# Predictions of a model fitted to DFT for real and hypothetical materials (not calculations)

Calculations on the (116) surface of MnRh2As (I-4m2) with ML-DFT (r2SCAN) yield an E_vac − E_F of 4.49 eV.
Calculations on orthorhombic InGaN₂(100) [wurtzite (11-20)] deposited on cubic CaO(100) with ML-r2SCAN+rVV10 with HSE06 band edges yield a VBO (InGaN₂ relative to CaO) of 1.62 eV.